# Learned estimates of DFT results for materials that may not exist (not calculations)

At the ML-r2SCAN with HSE06 band edges level, an O vacancy in β-ferric molybdate (remark: further charges may be stable) shows a donor level (1+/0) above E$_v$ of 3.51 eV.